A fitted model's guesses for materials that may not exist (not simulated directly):

[ML-r2SCAN+rVV10] AgVAs2S6 (space group P2/c), Ag–V exchange defect, charge: 0: energy to exchange two nearby atoms = 0.67 eV
[ML-r2SCAN] LiCd2GaS4 (space group Pmn21), pair of Li_Cd and Cd_Li antisite defects, charge: 0: energy to exchange two nearby atoms = 0.37 eV
[ML-r2SCAN] Zr5Sn (space group P-62m), pair of Zr_Sn and Sn_Zr antisite defects, charge: 0: energy to exchange two nearby atoms = 1.04 eV
[ML-r2SCAN+rVV10] Cu2MgSnTe3S (space group Cm), pair of Cu_Mg and Mg_Cu antisite defects, charge: 0: energy to exchange two nearby atoms = 0.09 eV
[ML-r2SCAN] LiCaB9 (space group C2/m), pair of B_Li and Li_B antisite defects, charge: 0: energy to exchange two nearby atoms = 5.95 eV
[ML-r2SCAN] NiHf3Se6 (space group P-31c), Ni and Hf on each other's sites, charge: 0: energy to exchange two nearby atoms = 1.85 eV
[ML-r2SCAN] BaNa2NiGe3B12 (space group P-1), pair of Ni_Ba and Ba_Ni antisite defects, charge: 0: energy to exchange two nearby atoms = 5.48 eV
[ML-r2SCAN] Ca2SrZn5 (space group Cmcm), pair of Sr_Zn and Zn_Sr antisite defects, charge: 0: energy to exchange two nearby atoms = 1.66 eV
[ML-r2SCAN+rVV10] Cs4Ag2AsP (space group Amm2), pair of As_Cs and Cs_As antisite defects, charge: 0: energy to exchange two nearby atoms = 3.02 eV
[ML-r2SCAN] Ti2Pt3Cu2 (space group C2/m), pair of Pt_Ti and Ti_Pt antisite defects, charge: 0: energy to exchange two nearby atoms = 1.59 eV
[ML-r2SCAN+rVV10] Bi2Te2S (space group R-3m), pair of S_Te and Te_S antisite defects, charge: 0: energy to exchange two nearby atoms = 0.17 eV
[ML-r2SCAN] HoSnGe (space group Cmcm), pair of Ge_Sn and Sn_Ge antisite defects, charge: 0: energy to exchange two nearby atoms = 0.30 eV